Within ML-r²SCAN, Ti2Mo3Ni (space group No. 166) is found to have an optical absorption per unit volume of a small spherical particle in water between 400 and 700 nm of 10.4 μm²/μm³. Within ML-r²SCAN, BiSc4Te3 (space group No. 139) is found to have an optical absorption per unit volume of a small spherical particle in water between 400 and 700 nm of 14.9 μm²/μm³. Within ML-r²SCAN, Y4C2SSe (space group No. 187) is found to have an optical absorption per unit volume of a small spherical particle in water between 400 and 700 nm of 12.2 μm²/μm³. Ir3Pd2Sb4 (space group No. 12) was studied in ML-r2SCAN+rVV10, where its optical absorption per unit volume of a small spherical particle in water between 400 and 700 nm equals 15.3 μm²/μm³. VNiGa (space group No. 189) was studied in ML-r²SCAN, where its optical absorption per unit volume of a small spherical particle in water between 400 and 700 nm equals 11.6 μm²/μm³. LiRu7N (space group No. 166) was studied in ML-r²SCAN, where its optical absorption per unit volume of a small spherical particle in water between 400 and 700 nm equals 7.65 μm²/μm³. Within ML-r²SCAN, Zr3AgPd3PtAu10 (space group No. 38) is found to have an optical absorption per unit volume of a small spherical particle in water between 400 and 700 nm of 12.4 μm²/μm³. Within ML-r²SCAN, TmZn3Ge2Ir2Os (space group P2/m) is found to have an optical absorption per unit volume of a small spherical particle in water between 400 and 700 nm of 13.5 μm²/μm³.